| Formula | Symmetry | Functional | Remark | Predicted E_gap [eV] |
|---|---|---|---|---|
| Cu2RhO2F | P63/mmc | ML-HSE06 | - | 1.87 |
| ordered Hg0.25Zn0.75S | P-43m, No. 215 | ML-HSE06 | - | 2.37 |
| CoV3(CrO4)4 | Pm, No. 6 | ML-HSE06 | - | 1.20 |
| Ti10FeCuSi3Sb5 | P-3m1, No. 164 | ML-HSE06 | - | 0.00 |
| TlAg2TcCl8 | P2/m, No. 10 | ML-HSE06 | - | 0.07 |
| CaPd2 | P6_3/mmc, No. 194 | ML-HSE06 | - | 0.00 |
| IrPt | P2, No. 3 | ML-HSE06 | - | 0.00 |
| Na2BeNiF6 | P2_1/c, No. 14 | ML-HSE06 | - | 6.65 |
| MgV10Co7 | C2/m, No. 12 | ML-HSE06 | - | 0.00 |
| Ag7NbS6 | P1, No. 1 | ML-HSE06 | - | 1.61 |
| ScAsS3 | R3m, No. 160 | ML-HSE06 | - | 1.85 |
| Li2ZnGeSe4 | Pmn21 | ML-HSE06 | - | 2.49 |
| LiB2PN4 | I-42m, No. 121 | ML-HSE06 | - | 4.64 |
| PrYS2F2 | R3m, No. 160 | ML-HSE06 | 4f levels left out | 2.98 |
| Cu8Ga7RuO16 | P1, No. 1 | ML-HSE06 | - | 1.01 |
| B3Ru3S8F23 | Ama2, No. 40 | ML-HSE06 | - | 1.69 |
| TlInF6 | R-3, No. 148 | ML-HSE06 | - | 4.69 |
| Hf2MgNiPd3As4 | Pm, No. 6 | ML-HSE06 | - | 0.00 |
| Na2Si2O5 | I-4c2, No. 120 | ML-HSE06 | - | 6.12 |
| YTeBr | Pmmn, No. 59 | ML-HSE06 | - | 2.05 |
| Ag3InTe3 | R3c, No. 161 | ML-HSE06 | - | 0.53 |
| TiTlBr3 | Pnma, No. 62 | ML-HSE06 | - | 2.43 |
| Ba6Zn6TiS14 | I4/mcm, No. 140 | ML-HSE06 | - | 2.54 |
| CoInGa2O6 | C2/c | ML-HSE06 | - | 3.23 |